Machine-learning estimates, not calculations

Compound & Space group & System & Method & Result \\
\hline
wurtzite GaN & - & F at an interstitial site immediately neighbouring interstitial N & ML-HSE06 & binding energy with the Fermi level at the valence band's top 1.34 eV \\
rutile SnO2 & P42/mnm & nearest-neighbor pair of Zn on the Sn site and Na replacing a Sn atom & ML-estimated HSE06 & binding energy evaluated at the valence band's top 1.18 eV \\
hexagonal La2O3 & P-3m1 & Ga_La substitutional defect with Li occupying one La site as its nearest neighbour & ML-estimated HSE06 & binding energy (positive if they attract) (between neutral defects) 0.55 eV \\
zinc-blende AlAs & - & interstitial Cr next to interstitial F & ML-HSE06 & equilibrium binding energy at the valence band's top -0.01 eV \\
wurtzite BeO & - & nearest-neighbor pair of a lithium interstitial and tellurium on the oxygen site & ML-estimated HSE06 & neutral complex dissociation energy 1.16 eV \\
zinc-blende InP & F-43m & La on In's site next to Ti on In's site & ML-HSE06 & binding energy (positive if they attract) (between neutral defects) 0.09 eV \\
bixbyite In2O3 & Ia-3 & vacancy left by a missing In atom paired with one Mn atom in an interstitial position at nearest-neighbour distance & estimated HSE06 & charge-conserving binding energy for v_In(0) + Mn_i(+3) → v_In–Mn_i(+3) 2.97 eV \\
fluorite CaF2 & - & C_i interstitial beside a Hf_Ca substitution & ML-estimated HSE06 & binding energy of the +1 complex 2.04 eV \\
bixbyite Sc2O3 & - & nearest-neighbor pair of Ti on the Sc site and Mg substituting for Sc & ML-HSE06 & binding energy (positive if they attract) (between neutral defects) 3.64 eV \\
monoclinic ZrO2 & - & nearest-neighbor pair of interstitial Li and Na replacing a Zr atom & ML-predicted HSE06 & Fermi-level-dependent binding energy at mid-gap 1.26 eV \\
monoclinic HfO2 & - & Lu_Hf-Na_i complex & ML-predicted HSE06 & binding energy of the neutral pair 5.35 eV \\
Hf0.5Zr0.5O2 in hafnia's polar orthorhombic form, with Hf and Zr in alternate (001) planes & - & Mg substituting for Hf directly beside N at an interstitial site & ML-predicted HSE06 & binding energy for Mg_Hf(-2) + N_i(+1) → Mg_Hf–N_i(-1) 0.97 eV \\
InGaZnO4 & P2/m & Ag substituting for Zn next to interstitial H, an ordered alloy & ML-predicted HSE06 & binding energy when E_F lies at the conduction band's bottom 0.77 eV \\
4H-SiC & - & vanadium incorporated on the carbon sublattice next to tellurium incorporated on the silicon sublattice & ML-HSE & pair binding energy ((Te_Si-vanadium_C)¹⁺ formed from Te_Si¹⁺ + vanadium_C⁰, positive if bound) 1.89 eV \\
silicon & - & Pt on Si's site next to interstitial Cu & surrogate HSE06 & binding energy (positive if they attract) (Pt_Si(-1) + Cu_i(0) → Pt_Si–Cu_i(-1)) 1.05 eV \\
litharge-type SnO & - & extra, interstitial Be atom beside a Cu_Sn substitution & ML-estimated HSE06 & energy lowering upon pairing, Cu_Sn(-1) + Be_i(+2) → Cu_Sn–Be_i(+1) 1.08 eV \\